# Neural-network predictions (not calculations)

Compound	Functional	Remark	Valence band offset E_v(first layer) − E_v(second layer) [eV]
junction between BaTixGe1−xO3 (x = 0.75) and YLuO3 on a (001) PbZrO3 substrate	an ML model of a dielectric-dependent hybrid+SOC	this method failed a lab check	-0.02
junction between KTaxNb1−xO3 (x = 0.5) and SrxPb1−xTiO3 (x = 0.5) on a (001) K0.5Na0.5TaO3 substrate	an ML model of a dielectric-dependent hybrid+SOC	this method failed a lab check	-1.07
junction between SrxPb1−xHfO3 (x = 0.5) and Ba0.5Ca0.5Hf0.75Ti0.25O3 on a (001) Sr0.5Pb0.5SnO3 substrate	an ML model of a dielectric-dependent hybrid+SOC	this method failed a lab check	1.07
β-AlGaO3/β-Al1.5Ga0.5O3 on β-Al0.5Ga1.5O3(−201)	an ML model of a dielectric-dependent hybrid+SOC	this method failed a lab check	0.19
junction between KxAg1−xTaO3 (x = 0.5) and LaScO3 on a (001) LaAlTe3 substrate	an ML model of a dielectric-dependent hybrid+SOC	this method failed a lab check	0.25
β-In0.25Ga1.75O3/β-Al1.5Ga0.5O3 on β-Ga2O3(010)	an ML model of a dielectric-dependent hybrid+SOC	this method failed a lab check	0.09
junction between β-(AlxIn1−x)2O3 (x = 0.75) and β-(AlxGa1−x)2O3 (x = 0.75) on a (001) β-Al0.25Ga1.75O3 substrate	an ML model of a dielectric-dependent hybrid+SOC	this method failed a lab check	0.08
NaTa0.25Sb0.75O3/Ba0.5Sr0.5HfO3 on SrHf0.75Ti0.25O3(001)	an ML model of a dielectric-dependent hybrid+SOC	this method failed a lab check	-0.06
Sr0.5Pb0.5TiO3/NaNbO3 on NdScO3(001)	an ML model of a dielectric-dependent hybrid+SOC	this method failed a lab check	0.82
La0.5Y0.5Al0.5In0.5O3/PbTiO3 on AgNbO3(001)	an ML model of a dielectric-dependent hybrid+SOC	this method failed a lab check	-1.33
junction between SrHfxTi1−xO3 (x = 0.5) and NaNbxSb1−xO3 (x = 0.5) on a (001) PrScO3 substrate	an ML model of a dielectric-dependent hybrid+SOC	this method failed a lab check	0.11
junction between KNbO3 and PbZrxTi1−xO3 (x = 0.75) on a (001) BaTiO3 substrate	an ML model of a dielectric-dependent hybrid+SOC	this method failed a lab check	-0.85
β-Al0.5In0.25Ga1.25O3/β-Al1.25In0.25Ga0.5O3 on β-Al1.25Ga0.75O3(010)	an ML model of a dielectric-dependent hybrid+SOC	this method failed a lab check	0.29
junction between AgTaO3 and AgNbO3 on a (001) LaGaO3 substrate	an ML model of a dielectric-dependent hybrid+SOC	this method failed a lab check	-0.28
junction between β-Ga2O3 and β-AlGaO3 on a (010) β-Al0.75In0.25GaO3 substrate	an ML model of a dielectric-dependent hybrid+SOC	this method failed a lab check	0.00
junction between SrTiO3 and NaTaO3 on a (001) SrZr0.75Sn0.25O3 substrate	an ML model of a dielectric-dependent hybrid+SOC	this method failed a lab check	0.39